Estimates from a network trained on simulations for possibly hypothetical materials (not simulated directly):

[ML-r²SCAN+rVV10] Ni (100)/GeSe monolayer junction: unrelaxed work of adhesion = 3.47 J/m2
[ML-r²SCAN+rVV10] Pb (110)/PdSe2 monolayer junction: unrelaxed work of adhesion = 0.53 J/m2
[ML-r²SCAN+rVV10] VSe2/PtSe2 monolayer junction: unrelaxed work of adhesion = 0.30 J/m2
[ML-r²SCAN+rVV10] Ru (0001)/GeSe monolayer junction: unrelaxed work of adhesion = 2.51 J/m2
[ML-r²SCAN+rVV10] Td-WTe2/SnSe2 monolayer junction: unrelaxed work of adhesion = 0.25 J/m2
[ML-r²SCAN+rVV10] ZrTe2/Bi2Te3 monolayer junction: unrelaxed work of adhesion = 0.25 J/m2
[ML-r²SCAN+rVV10] Cu (110)/GeSe monolayer junction: unrelaxed work of adhesion = 1.83 J/m2
[ML-r²SCAN+rVV10] TiN (100)/GaTe monolayer junction: unrelaxed work of adhesion = 0.53 J/m2